## Al0.375Ga0.625As0.875P0.125/AlP interface, (001) orientation, at the in-plane lattice constant of GaAs
ML-HSE06 + spin-orbit coupling results
remark: this method failed a lab check
VBO (Al0.375Ga0.625As0.875P0.125 relative to AlP): 0.67 eV